Approximate values from a learned model for real and hypothetical materials.

crystal & space group & method & average sound speed v_avg [km s⁻¹] \\
\hline
AgCuInP2 & P3m1 & ML-r2SCAN & 2.3 \\
NaPrO2 & R-3m & ML-r2SCAN+rVV10 & 3.2 \\
Sc2Mn3Ir2 & C2/m & ML-r2SCAN & 2.8 \\
CsBaNpCuS4 & P1 & ML-r2SCAN+rVV10 & 2.3 \\
TiRhPt5 & P4/mmm & ML-r2SCAN & 2.7 \\
YTh2Te2As3S & P4/mmm & ML-r2SCAN+rVV10 & 2.7 \\
BaCa2Li2Sn2 & R-3m & ML-r2SCAN & 2.8 \\
Sc3PtAl3Si2 & P-62m & ML-r2SCAN & 4.4 \\
WPdBe & Cmcm & ML-r2SCAN & 3.2 \\
ZrPdAu4 & C2/m & ML-r2SCAN & 1.9 \\
Hf2Nb3Co2NiAu & P42/mmc & ML-r2SCAN & 2.8 \\
Cu5Zn4Al & C2/m & ML-r2SCAN & 2.6 \\
Ba3PdP4 & Immm & ML-r2SCAN+rVV10 & 2.5 \\
Sn7IrO16 & Immm & ML-r2SCAN & 4.1 \\
Ta5CS & P63/mmc & ML-r2SCAN+rVV10 & 3.0 \\
ScB6 & Pm-3m & ML-r2SCAN & 4.9 \\
CaMg5Ni2O8 & P4/mmm & ML-r2SCAN+U & 5.7 \\
PbW3O8 & P21/m & ML-r2SCAN+U & 2.8 \\
La2Ni3Si5 & Ibam & ML-r2SCAN & 4.0 \\
MgPdGa2Zr & I-4m2 & ML-r2SCAN & 3.1 \\
Nb4ZnP2As & P-6m2 & ML-r2SCAN & 3.9 \\
Ti4NbY & C2/c & ML-r2SCAN & 2.8 \\
MgNi2Zn3 & R-3m & ML-r2SCAN & 3.2 \\
TaNiRhGe & I-4m2 & ML-r2SCAN & 2.4 \\